Machine-learning estimates, not calculations

2H-WSe2, interstitial beryllium beside chlorine on the selenium site; estimated HSE06; binding energy for Cl_Se(0) + Be_i(0) → Cl_Se–Be_i(0): 0.53 eV
α-Al2O3, diffusing Zn interstitials [0]; ML-predicted HSE06; migration barrier: 1.44 eV
rutile SnO2, nearest-neighbour pair of one Cl atom in an interstitial position and a single Sb atom replacing Sn; ML-estimated HSE06 (remark: shallow levels aren't counted); transition level above valence band (+1/0): 2.84 eV
monoclinic HfO2 [P21/c], complex of Ti at a Hf site and a Cu atom at an interstitial site; ML-predicted HSE06 (remark: shallow levels aren't counted); -1/-2 charge-state transition energy above the VBM: 5.28 eV
zinc-blende ZnSe [F-43m], Ta_Zn-Y_Zn pair; ML-estimated HSE06; reaction energy gain for Ta_Zn(0) + Y_Zn(+1) → Ta_Zn–Y_Zn(+1): 0.16 eV
anatase TiO2, Hf-on-Ti substitution and La occupying one Ti site side by side; surrogate HSE06 (remark: shallow levels aren't counted); position of the 0/-1 level above the VBM: 1.03 eV
zinc-blende ZnS, F_S-Cl_i pair; estimated HSE06; binding energy (attraction positive) for F_S(-1) + Cl_i(-1) → F_S–Cl_i(-2): 0.5 eV
low quartz (SiO2), nearest-neighbor pair of tellurium at an oxygen site and scandium in place of one silicon atom; surrogate HSE06; energy lowering upon pairing, Sc_Si(0) + Te_O(+1) → Sc_Si–Te_O(+1): 3.74 eV